Throughout this document, values are a machine-learned model's estimates of what the named functional would produce, not calculations or measurements. Some random noise has been added.

Entry for the Co-N pair (Co_Hf–N_O) in m-HfO2: estimated HSE06 binding energy (positive if they attract) (between neutral defects) = 1.1 eV.
Based on estimated r2SCAN, the segregation energy (negative when the best interface site is more stable than a site inside the semiconductor) for V<sub>2</sub>H on Si(100) with In occupying one Si site at the interface (remark: an idealized interface) is estimated at about -1.64 eV.
For the 1NN complex of a vacancy left by a missing Te atom with In substituting for Te in 1L MoTe<sub>2</sub>, estimated HSE06 gives the pair stabilization energy (energy saved by combining two neutral defects into a neutral complex) as 0.4 eV.
The estimated HSE06 binding energy (neutral pair from neutral constituents, isolated defects minus complex) for the N-Br pair (NO–BrO) in tetragonal TiSrO₃ is 2.4 eV.
If you need the binding energy (positive if they attract) (between neutral defects) for arsenic incorporated on the germanium sublattice next to fluorine at an interstitial site in zinc-blende Si0.5Ge0.5 (F-43m, No. 216, ordered alloy), estimated HSE06 gives 1.5 eV.
This section concerns a complex of sulfur incorporated on the oxygen sublattice and selenium incorporated on the oxygen sublattice in wurtzite beryllium oxide, whose pairing energy (neutral defects, isolated defects minus complex) in estimated HSE06 is about -0.3 eV.
In estimated r2SCAN, the segregation energy (minimum dopant energy over interface sites minus its energy within the semiconductor) associated with substitutional As at the boundary between Si(110) and a film of NiSi<sub>2</sub> (remark: an idealized interface) is -0.50 eV.
Entry for Al(111)/V-terminated aluminium diboride-type VB<sub>2</sub>(0001) with Mn impurities at 3.2e14 cm⁻² between film and substrate (remark: not checked against measurements): estimated r2SCAN relaxed work of separation (cost per unit area of detaching the film, with the impurity on the more favourable face) = about 3.9 J m⁻².
Here the pair binding energy for the Ca_Mo substitutional defect in the first coordination shell of a single C atom replacing Se in 1L MoSe<sub>2</sub> (remark: all defects neutral) is given by estimated HSE06 as 1.20 eV.
Question: For Ru at an interstitial site at the Ge(110) face beneath a layer of C<sub>49</sub>-TiSi<sub>2</sub> (remark: an idealized interface), what is the segregation energy (negative when the best interface site is more stable than a site inside the semiconductor) in estimated r2SCAN? Answer: -2.6 eV.
For reference, the estimated HSE06 association energy (neutral pair from neutral constituents, positive if bound) for Li on Ge's site next to interstitial Cr in zinc-blende SiGe (F-43m, an ordered alloy) is 2.2 eV.
Modelling Fe on Si's site next to interstitial Cr in zinc-blende SiGe (F-43m, an ordered alloy) with estimated HSE06, one finds that the binding energy (positive if they attract) (between neutral defects) is about 2.20 eV.
The value we adopt for the estimated HSE06 complex binding energy (neutral pair from neutral constituents, positive means attraction) of V_O–Ta_Ti in rutile TiO₂ (P4₂/mnm) is -0.87 eV.
